# Output of a DFT surrogate for real and hypothetical materials

[ML-DFT-r2SCAN] amorphous Si22.5Ta8.7La2.4O58.4N8 (remark: a learned potential made the glass): formation energy = -2.71 eV/atom
[ML-DFT-r2SCAN] amorphous Si22.3Ti9.7Sc5.2O44.6N18.2 (remark: a learned potential made the glass): formation energy = -2.44 eV/atom
[ML-r2SCAN+D3] amorphous Si9As7S84 (remark: a learned potential made the glass): formation energy = -0.14 eV/atom
[ML-r2SCAN+D3] amorphous antimony-tellurium-selenium-sulfur (23 at.% Sb, 31 at.% Te, 9 at.% Se and 37 at.% S) (remark: a learned potential made the glass): formation energy = -0.05 eV/atom
[ML-DFT-r2SCAN] a-(La2O3)0.333(SiO2)0.45(Sc2O3)0.132(Ta2O5)0.085 (remark: a learned potential made the glass): formation energy = -3.44 eV/atom
[ML-r2SCAN+D3] amorphous germanium-arsenic-tellurium-sulfur (27 at.% Ge, 7 at.% As, 56 at.% Te and 10 at.% S) (remark: a learned potential made the glass): formation energy = 0.02 eV/atom
[ML-DFT-r2SCAN] amorphous Si15Al12.6Mg11.8O60.6 (remark: a learned potential made the glass): formation energy = -2.99 eV/atom
[ML-r2SCAN+D3] amorphous gallium-arsenic-selenium-sulfur (11 at.% Ga, 19 at.% As, 49 at.% Se and 21 at.% S) (remark: a learned potential made the glass): formation energy = -0.15 eV/atom
[ML-r2SCAN+D3] amorphous gallium-selenium (33 at.% Ga and 67 at.% Se) (remark: a learned potential made the glass): formation energy = -0.46 eV/atom
[ML-DFT-r2SCAN] amorphous Sb54Ti31Y15 oxide (remark: a learned potential made the glass): formation energy = -2.40 eV/atom
[ML-DFT-r2SCAN] amorphous Si34.9Sc2.6O40N22.5 (remark: a learned potential made the glass): formation energy = -2.19 eV/atom
[ML-r2SCAN+D3] amorphous gallium-germanium-silicon-sulfur (28 at.% Ga, 44 at.% Ge, 7 at.% Si and 21 at.% S) (remark: a learned potential made the glass): formation energy = -0.27 eV/atom
[ML-r2SCAN+D3] amorphous Si32As9Se59 (remark: a learned potential made the glass): formation energy = -0.32 eV/atom
[ML-DFT-r2SCAN] amorphous Ga41.4O51.6N7 (remark: a learned potential made the glass): formation energy = -2.04 eV/atom
[ML-DFT-r2SCAN] amorphous La23.9Te11.2Ti2.2O62.7 (remark: a learned potential made the glass): formation energy = -2.80 eV/atom
[ML-r2SCAN+D3] amorphous silicon-arsenic-selenium-sulfur (7 at.% Si, 35 at.% As, 41 at.% Se and 17 at.% S) (remark: a learned potential made the glass): formation energy = -0.13 eV/atom
[ML-DFT-r2SCAN] amorphous As73La27 oxide (remark: a learned potential made the glass): formation energy = -2.31 eV/atom
[ML-DFT-r2SCAN] amorphous Si28.4Y4.5Sr1.7O65.3 (remark: a learned potential made the glass): formation energy = -3.04 eV/atom
[ML-r2SCAN+D3] amorphous germanium-antimony-selenium-sulfur (22 at.% Ge, 32 at.% Sb, 19 at.% Se and 27 at.% S) (remark: a learned potential made the glass): formation energy = -0.11 eV/atom
[ML-r2SCAN+D3] amorphous Ge19Si9Te47Se25 (remark: a learned potential made the glass): formation energy = -0.06 eV/atom
[ML-DFT-r2SCAN] amorphous Si24.7La7.9Ta1.7O65.6 (remark: a learned potential made the glass): formation energy = -3.10 eV/atom
[ML-DFT-r2SCAN] amorphous Si29.9Y4.1O66 (remark: a learned potential made the glass): formation energy = -3.01 eV/atom
[ML-DFT-r2SCAN] amorphous Sr43Al42Si15 oxide (remark: a learned potential made the glass): formation energy = -3.19 eV/atom
[ML-r2SCAN+D3] amorphous Ge20Cl14Sb66 (remark: a learned potential made the glass): formation energy = -0.04 eV/atom